Surrogate-model predictions

When a cubic BaMoO$_3$(100)/cubic SnF$_3$(100) junction is calculated with ML-r2SCAN+rVV10 (remark: this method failed a lab check: work of separation), the separation work is 1.85 J m⁻².
We ran ML-r2SCAN+rVV10 on a tetragonal Ta$_3$B$_2$(111)/tetragonal Si$_3$Ge(210) [diamond structure (310)] junction (remark: this method failed a lab check: work of separation) and found that its separation work is 3.74 J m⁻².
When a cubic Fe(110)/tetragonal Ir$_3$Si(110) junction is calculated with ML-r2SCAN+rVV10, the separation work is 5.08 J m⁻².
When an orthorhombic SnS(100)/monoclinic VS$_4$(11-1) junction is calculated with ML-r2SCAN+rVV10, the separation work is 0.31 J m⁻².